Estimated by a model fitted to DFT

{"formula": "tetragonal TiH2(112)/perovskite Ti3AlC(100)", "xc": "ML-estimated r2SCAN+rVV10", "separation work [J m-2]": 3.38}
{"formula": "tetragonal Y2BiO2(103)/hexagonal Pt2B(0001)", "xc": "ML-estimated r2SCAN+rVV10", "separation work [J m-2]": 2.11}
{"formula": "F-43m SiC(100) on P-3m1 BaMg2P2(0001)", "xc": "ML-estimated r2SCAN+rVV10", "separation work [J m-2]": 2.35}
{"formula": "Fd-3m Fe3O4(100) on Pm-3m NbO(100)", "xc": "ML-estimated r2SCAN+rVV10", "separation work [J m-2]": 3.71}